Properties predicted by machine learning for known or invented materials (not calculations).

Calculations on C$_{7}$H$_{5}$Cl$_{3}$OS (#14) with ML-r²SCAN+rVV10 yield a hole effective mass m$_{p}$* of 7 m₀.
Calculations on N on O's site in BaWO4 (P21/c) (in the growth that favours it most) with ML-r²SCAN with HSE06 band edges (remark: further charges may be stable) yield an energy of defect formation with the Fermi level at the gap centre of 2.1 eV.
With ML-r²SCAN, we obtain for amorphous Hf52Al41Zr7 oxynitride with 60% N (remark: a learned potential made the glass) a zero-frequency dielectric constant of 19.
Calculations on Ca$_{4}$As$_{2}$O (001) covered by V$_{3}$B$_{4}$ (001) with ML-r²SCAN+rVV10 (remark: this method failed a lab check) yield an interface separation energy of 1.5 J/m^2.
With ML-r²SCAN+rVV10 with HSE06 band edges, we obtain for CaTiO$_{3}$ (010) on ScPdSb (100) a barrier height for holes going from CaTiO$_{3}$ to ScPdSb of -3.8 eV.
Calculations on Co (10$\bar{1}$0)/ML ZrS$_{2}$ with ML-r²SCAN+rVV10 with HSE06 band edges (remark: this method failed a lab check) yield an electron injection barrier of 0.5 eV.
With ML-HSE, we obtain for K$_{3}$FeCl$_{6}$·4H$_{2}$O (#71) an estimated band gap of 3.4 eV.
Calculations on a single silicon impurity atom in bcc metallic rhodium with ML-r²SCAN yield a dissolution energy from the elemental solute of -1.7 eV.